Machine-learning estimates, not calculations

formula  theory  remark  result
cubic ScAl3 (110)/orthorhombic PdS2 (001) junction  estimated r2SCAN+rVV10  this method failed a lab check: work of separation  work per unit area to separate the interface into two free surfaces 1.6 J m⁻²
δ-NbN (100)/tetragonal MgH2 (100) junction  estimated r2SCAN+rVV10  this method failed a lab check: work of separation  work per unit area to separate the interface into two free surfaces 1.32 J m⁻²
pyrochlore Bi2Ir2O7 (100)/cubic Fe (110) junction  estimated r2SCAN+rVV10  -  work per unit area to separate the interface into two free surfaces 2.3 J m⁻²
InTaO4 (−111) (wolframite structure) with a W (110) overlayer  estimated r2SCAN+rVV10  this method failed a lab check: a work of adhesion's change between two substrates  reversible work per unit area to separate the interface into two free surfaces 2.08 J m⁻²
hexagonal Ta4AlC3 (0001)/cubic V3Ge (110) junction  estimated r2SCAN+rVV10  -  work per unit area to separate the interface into two free surfaces 4.67 J m⁻²
fcc Co (111)/CsCl-type PrCd (111) junction  estimated r2SCAN+rVV10  -  work per unit area to separate the interface into two free surfaces 2.89 J m⁻²
L12 CuAu3 (110)/1:2 ordered perovskite Ba3MgNb2O9 (11-20) junction  estimated r2SCAN+rVV10  this method failed a lab check: work of separation  work per unit area to separate the interface into two free surfaces 1.21 J m⁻²
R-3m RbHoS2(0001) on P4/mmm K2PdCl4(100)  estimated r2SCAN+rVV10  -  work per unit area to separate the interface into two free surfaces 0.75 J m⁻²
Fd-3m Bi2Ir2O7(111) on Fm-3m PbS(111)  estimated r2SCAN+rVV10  this method failed a lab check: work of separation  work per unit area to separate the interface into two free surfaces 0.67 J m⁻²
cubic SrTl (100)/orthorhombic LaRh (010) junction  estimated r2SCAN+rVV10  -  work per unit area to separate the interface into two free surfaces 1.89 J m⁻²
orthorhombic Ti9Se2 (100)/cubic TiC (100) junction  estimated r2SCAN+rVV10  -  work per unit area to separate the interface into two free surfaces 3.75 J m⁻²
hexagonal CrSb (10-10)/chalcopyrite MgGeAs2 (100) junction  estimated r2SCAN+rVV10  this method failed a lab check: work of separation  work per unit area to separate the interface into two free surfaces 1.01 J m⁻²
tetragonal Fe2B (101)/cubic Si (111) junction  estimated r2SCAN+rVV10  this method failed a lab check: work of separation  work per unit area to separate the interface into two free surfaces 3.34 J m⁻²
pyrochlore Bi2Ir2O7 (111)/trigonal Ho2O2Se (0001) junction  estimated r2SCAN+rVV10  this method failed a lab check: work of separation  work per unit area to separate the interface into two free surfaces 2.12 J m⁻²
orthorhombic Ti9Se2 (010)/cubic TaC (100) junction  estimated r2SCAN+rVV10  -  work per unit area to separate the interface into two free surfaces 2.23 J m⁻²
orthorhombic V2B3 (010)/L12 Ni3Si (110) junction  estimated r2SCAN+rVV10  -  work per unit area to separate the interface into two free surfaces 5.16 J m⁻²
Pm-3m SrZrO3(110) on Pa-3 MgTe2(110)  estimated r2SCAN+rVV10  -  work per unit area to separate the interface into two free surfaces 0.92 J m⁻²
P63/mmc Ti(0001) on I-42d CuGaSe2(103)  estimated r2SCAN+rVV10  this method failed a lab check: work of separation  work per unit area to separate the interface into two free surfaces 2.94 J m⁻²
Pm-3m TiTc(110) on P42/mnm TiO2(110)  estimated r2SCAN+rVV10  this method failed a lab check: work of separation  work per unit area to separate the interface into two free surfaces 2.28 J m⁻²
hexagonal Na3Sb (0001)/perovskite GdGaO3 (110) junction  estimated r2SCAN+rVV10  -  work per unit area to separate the interface into two free surfaces 1.09 J m⁻²
bcc Na (110)/rhombohedral AlF3 (01-12) junction  estimated r2SCAN+rVV10  this method failed a lab check: work of separation  work per unit area to separate the interface into two free surfaces 0.78 J m⁻²
rhombohedral LiPb (10-11)/orthorhombic Cs2Se3 (010) junction  estimated r2SCAN+rVV10  this method failed a lab check: work of separation  work per unit area to separate the interface into two free surfaces 0.74 J m⁻²
orthorhombic AlInN2 (100) [wurtzite (11-20)]/orthorhombic K2PtS2 (011) junction  estimated r2SCAN+rVV10  -  work per unit area to separate the interface into two free surfaces 0.65 J m⁻²
rhombohedral MgCN2 (01-12)/tetragonal MgF2 (100) junction  estimated r2SCAN+rVV10  -  work per unit area to separate the interface into two free surfaces 0.53 J m⁻²